ML estimates

PrCr3Fe4O12 (Im-3) | ML-hybrid DFT (HSE06) | electronic permittivity 5.9
trigonal GaSiSe3 (P-31m, trigonal) | ML-r²SCAN+rVV10 | hole mass 0.9 m_e
NbTa3Al3 (P-6m2) | ML-r²SCAN, quasi-harmonic to first order | mean linear thermal expansion at 300 K by r2SCAN 7 10⁻⁶/K
amorphous Zr–Sc–O (25.5 at.% Zr, 9.4 at.% Sc and 65.1 at.% O) | ML-r²SCAN+rVV10 (remark: a learned potential made the glass) | formation energy -3.7 eV/atom
amorphous La57Ti25Al18 oxide | ML-DFT (r2SCAN) (remark: a learned potential made the glass) | static dielectric constant 22
trigonal GaO2 (P-3m1, trigonal), Co_{Ga} defect | ML-hybrid DFT (HSE06) (remark: further charges may be stable) | transition level above valence band (0/-1) 2.4 eV
amorphous Al0.9Ga0.1O1.5/gallium nitride heterojunction | ML-r²SCAN with hybrid band edges (remark: a learned potential made the glass; this method failed a lab check) | electron barrier 2.3 eV
rhombohedral LaPr2Ga3Si6 (R3m, rhombohedral) | ML-DFT (r2SCAN) | energy of formation -0.5 eV/atom